Formula & Method & Remark & Result \\
\hline
a-Ho$_2$O$_3$/InGaAs$_2$ & ML-r²SCAN with hybrid band edges & a learned potential made the glass; this method failed a lab check; 4f levels left out & conduction-edge offset (Ho$_2$O$_3$ minus InGaAs$_2$) 2.44 eV \\
a-Ti$_{0.8}$Dy$_{0.2}$O$_{1.9}$/GaN & ML-r²SCAN with hybrid band edges & a learned potential made the glass; this method failed a lab check; 4f levels left out & conduction-edge offset (Ti$_{0.8}$Dy$_{0.2}$O$_{1.9}$ minus GaN) 0.73 eV \\
a-AlGaO$_3$/GaSb & ML-r²SCAN with hybrid band edges & a learned potential made the glass; this method failed a lab check & conduction-edge offset (AlGaO$_3$ minus GaSb) 0.95 eV \\
a-Si$_{0.7}$Hf$_{0.3}$O$_2$/SiGe & ML-r²SCAN with hybrid band edges & a learned potential made the glass; this method failed a lab check & conduction-edge offset (Si$_{0.7}$Hf$_{0.3}$O$_2$ minus SiGe) 3.07 eV \\
a-Si$_{0.7}$Ca$_{0.3}$O$_{1.7}$/Si & ML-r²SCAN with hybrid band edges & a learned potential made the glass; this method failed a lab check & conduction-edge offset (Si$_{0.7}$Ca$_{0.3}$O$_{1.7}$ minus Si) 2.41 eV \\
amorphous Fe2O3 on Ge & ML-r²SCAN with hybrid band edges & a learned potential made the glass; this method failed a lab check & conduction-edge offset (Fe$_2$O$_3$ minus Ge) 1.40 eV \\
a-Al$_{0.6}$P$_{0.4}$O$_{1.16}$N$_{0.5}$/Ge & ML-r²SCAN with hybrid band edges & a learned potential made the glass; this method failed a lab check & conduction-edge offset (Al$_{0.6}$P$_{0.4}$O$_{1.16}$N$_{0.5}$ minus Ge) 3.41 eV \\
a-BeO/1L WS$_2$ & ML-r²SCAN with hybrid band edges & a learned potential made the glass; this method failed a lab check & conduction-edge offset (BeO minus WS$_2$) 3.67 eV \\
a-Ge$_{0.6}$Hf$_{0.4}$O$_{1.22}$N$_{0.52}$/4H-SiC & ML-r²SCAN with hybrid band edges & a learned potential made the glass; this method failed a lab check & conduction-edge offset (Ge$_{0.6}$Hf$_{0.4}$O$_{1.22}$N$_{0.52}$ minus 4H-SiC) 0.21 eV \\
a-Si$_{0.8}$P$_{0.2}$O$_{1.8}$N$_{0.2}$/GaN & ML-r²SCAN with hybrid band edges & a learned potential made the glass; this method failed a lab check & conduction-edge offset (Si$_{0.8}$P$_{0.2}$O$_{1.8}$N$_{0.2}$ minus GaN) 3.95 eV \\
a-Hf$_{0.5}$Ga$_{0.5}$O$_{1.27}$N$_{0.32}$/GaN & ML-r²SCAN with hybrid band edges & a learned potential made the glass; this method failed a lab check & conduction-edge offset (Hf$_{0.5}$Ga$_{0.5}$O$_{1.27}$N$_{0.32}$ minus GaN) 1.11 eV \\
amorphous Ti0.9Ta0.1O1.25N0.53 on GaN & ML-r²SCAN with hybrid band edges & a learned potential made the glass; this method failed a lab check & conduction-edge offset (Ti$_{0.9}$Ta$_{0.1}$O$_{1.25}$N$_{0.53}$ minus GaN) 0.12 eV \\
amorphous Zr0.6Ga0.4O1.8 on Ga2AsP & ML-r²SCAN with hybrid band edges & a learned potential made the glass; this method failed a lab check & conduction-edge offset (Zr$_{0.6}$Ga$_{0.4}$O$_{1.8}$ minus Ga$_2$AsP) 1.00 eV \\
a-Ta$_{0.8}$Hf$_{0.2}$O$_{2.4}$/Ge & ML-r²SCAN with hybrid band edges & a learned potential made the glass; this method failed a lab check & conduction-edge offset (Ta$_{0.8}$Hf$_{0.2}$O$_{2.4}$ minus Ge) 1.77 eV \\
amorphous Zr0.8Nb0.2O2.1 on Ga2AsP & ML-r²SCAN with hybrid band edges & a learned potential made the glass; this method failed a lab check & conduction-edge offset (Zr$_{0.8}$Nb$_{0.2}$O$_{2.1}$ minus Ga$_2$AsP) 0.72 eV \\
a-Nb$_{0.6}$Al$_{0.4}$O$_{2.1}$/4H-SiC & ML-r²SCAN with hybrid band edges & a learned potential made the glass; this method failed a lab check & conduction-edge offset (Nb$_{0.6}$Al$_{0.4}$O$_{2.1}$ minus 4H-SiC) -0.02 eV \\
a-La$_{0.9}$Mg$_{0.1}$O$_{1.45}$/Ge$_7$Sn & ML-r²SCAN with hybrid band edges & a learned potential made the glass; this method failed a lab check & conduction-edge offset (La$_{0.9}$Mg$_{0.1}$O$_{1.45}$ minus Ge$_7$Sn) 3.17 eV \\
a-Hf$_{0.9}$Y$_{0.1}$O$_{1.95}$/Ge$_7$Sn & ML-r²SCAN with hybrid band edges & a learned potential made the glass; this method failed a lab check & conduction-edge offset (Hf$_{0.9}$Y$_{0.1}$O$_{1.95}$ minus Ge$_7$Sn) 3.11 eV \\
a-Ba$_{0.5}$Nb$_{0.5}$O$_{1.27}$N$_{0.32}$/GaN & ML-r²SCAN with hybrid band edges & a learned potential made the glass; this method failed a lab check & conduction-edge offset (Ba$_{0.5}$Nb$_{0.5}$O$_{1.27}$N$_{0.32}$ minus GaN) 1.38 eV \\
a-Ga$_{0.7}$Ba$_{0.3}$O$_{1.35}$/GaN & ML-r²SCAN with hybrid band edges & a learned potential made the glass; this method failed a lab check & conduction-edge offset (Ga$_{0.7}$Ba$_{0.3}$O$_{1.35}$ minus GaN) 0.94 eV \\
a-P$_{0.8}$In$_{0.2}$O$_{2.3}$/GaN & ML-r²SCAN with hybrid band edges & a learned potential made the glass; this method failed a lab check & conduction-edge offset (P$_{0.8}$In$_{0.2}$O$_{2.3}$ minus GaN) 3.32 eV \\
amorphous Sc0.5Sr0.5O1.07N0.12 on 4H-SiC & ML-r²SCAN with hybrid band edges & a learned potential made the glass; this method failed a lab check & conduction-edge offset (Sc$_{0.5}$Sr$_{0.5}$O$_{1.07}$N$_{0.12}$ minus 4H-SiC) 0.15 eV \\
a-Mg$_{0.8}$Hf$_{0.2}$O$_{0.87}$N$_{0.22}$/SiGe$_3$ & ML-r²SCAN with hybrid band edges & a learned potential made the glass; this method failed a lab check & conduction-edge offset (Mg$_{0.8}$Hf$_{0.2}$O$_{0.87}$N$_{0.22}$ minus SiGe$_3$) 1.77 eV \\
a-Ti$_{0.9}$Zn$_{0.1}$O$_{1.9}$/4H-SiC & ML-r²SCAN with hybrid band edges & a learned potential made the glass; this method failed a lab check & conduction-edge offset (Ti$_{0.9}$Zn$_{0.1}$O$_{1.9}$ minus 4H-SiC) -0.36 eV \\
amorphous AlTaO4 on Si & ML-r²SCAN with hybrid band edges & a learned potential made the glass; this method failed a lab check & conduction-edge offset (AlTaO$_4$ minus Si) 0.90 eV \\
a-Al$_{0.5}$Si$_{0.5}$O$_{1.5}$N$_{0.17}$/GaN & ML-r²SCAN with hybrid band edges & a learned potential made the glass; this method failed a lab check & conduction-edge offset (Al$_{0.5}$Si$_{0.5}$O$_{1.5}$N$_{0.17}$ minus GaN) 3.38 eV \\
a-Ti$_{0.6}$Ta$_{0.4}$O$_{1.89}$N$_{0.21}$/1L WS$_2$ & ML-r²SCAN with hybrid band edges & a learned potential made the glass; this method failed a lab check & conduction-edge offset (Ti$_{0.6}$Ta$_{0.4}$O$_{1.89}$N$_{0.21}$ minus WS$_2$) 0.15 eV \\
a-Al$_{0.8}$Zr$_{0.2}$O$_{1.6}$/Si & ML-r²SCAN with hybrid band edges & a learned potential made the glass; this method failed a lab check & conduction-edge offset (Al$_{0.8}$Zr$_{0.2}$O$_{1.6}$ minus Si) 1.60 eV \\
a-Sc$_{0.7}$Mg$_{0.3}$O$_{0.82}$N$_{0.35}$/1L MoS$_2$ & ML-r²SCAN with hybrid band edges & a learned potential made the glass; this method failed a lab check & conduction-edge offset (Sc$_{0.7}$Mg$_{0.3}$O$_{0.82}$N$_{0.35}$ minus MoS$_2$) 2.51 eV \\
a-Hf$_{0.9}$Si$_{0.1}$O$_2$/GaN & ML-r²SCAN with hybrid band edges & a learned potential made the glass; this method failed a lab check & conduction-edge offset (Hf$_{0.9}$Si$_{0.1}$O$_2$ minus GaN) 2.10 eV \\
a-Y$_{0.9}$Hf$_{0.1}$O$_{1.13}$N$_{0.28}$/1L WSe$_2$ & ML-r²SCAN with hybrid band edges & a learned potential made the glass; this method failed a lab check & conduction-edge offset (Y$_{0.9}$Hf$_{0.1}$O$_{1.13}$N$_{0.28}$ minus WSe$_2$) 2.48 eV \\
a-Y$_{0.7}$Al$_{0.3}$O$_{1.09}$N$_{0.27}$/1L MoS$_2$ & ML-r²SCAN with hybrid band edges & a learned potential made the glass; this method failed a lab check & conduction-edge offset (Y$_{0.7}$Al$_{0.3}$O$_{1.09}$N$_{0.27}$ minus MoS$_2$) 2.94 eV \\